Estimates from a network trained on simulations for known or invented materials.

[ML-r2SCAN] CoGa (Pm-3m), Ga and Co on each other's sites, charge: 0: E_f (close antisite pair) = 2.4 eV
[ML-r2SCAN] OsSn6Cu intermetallic (P4/mmm, No. 123), Cu and Sn on each other's sites, charge: 0: E_f (close antisite pair) = 1.0 eV
[ML-r2SCAN] CoNi4Pt intermetallic (Cmmm, No. 65), Co and Ni on each other's sites, charge: 0: E_f (close antisite pair) = 0.0 eV
[ML-r2SCAN] RbMgBO3 (C2/m), B and Mg on each other's sites, charge: 0: E_f (close antisite pair) = 2.4 eV
[ML-r2SCAN] germanium(II) sulfide (GeS) (P4_2/mmc, No. 131), Ge and S on each other's sites, charge: 0: E_f (close antisite pair) = 2.0 eV
[ML-r2SCAN] Sc2Nb7Fe3GeAu (R3m, No. 160), Fe and Au on each other's sites, charge: 0: E_f (close antisite pair) = -0.2 eV
[ML-r2SCAN] titanium osmium arsenide (Ti2Os3As) (P-3m1, No. 164), Ti and As on each other's sites, charge: 0: E_f (close antisite pair) = 0.1 eV
[ML-r2SCAN] NiRh2S4 (Fd-3m), Rh and Ni on each other's sites, charge: 0: E_f (close antisite pair) = 0.7 eV
[ML-r²SCAN+U] Ba3Ra9Nb8Ni4O36 (P2/c, No. 13), Nb and Ni on each other's sites, charge: 0: E_f (close antisite pair) = 1.4 eV
[ML-r²SCAN+rVV10] titanium selenide (Ti2Se5) (Cmcm, No. 63), Ti and Se on each other's sites, charge: 0: E_f (close antisite pair) = 3.0 eV
[ML-r2SCAN] protactinium technetium germanide (PaTcGe) (Pnma, No. 62), Ge and Tc on each other's sites, charge: 0: E_f (close antisite pair) = 1.8 eV
[ML-r2SCAN] TaRh2 intermetallic (Pnma, No. 62), Rh and Ta on each other's sites, charge: 0: E_f (close antisite pair) = 2.3 eV
[ML-r2SCAN] cadmium ruthenium oxide (CdRu2O6) (P4_2/mnm, No. 136), Cd and Ru on each other's sites, charge: 0: E_f (close antisite pair) = 1.7 eV
[ML-r2SCAN] RbS2IO8 (C2/m, No. 12), Rb and I on each other's sites, charge: 0: E_f (close antisite pair) = 1.8 eV
[ML-r2SCAN] barium indium oxide (BaIn4O7) (C2/c, No. 15), Ba and In on each other's sites, charge: 0: E_f (close antisite pair) = 2.1 eV
[ML-r2SCAN] La3Rh7Zn2 (R-3m), Rh and Zn on each other's sites, charge: 0: E_f (close antisite pair) = 0.7 eV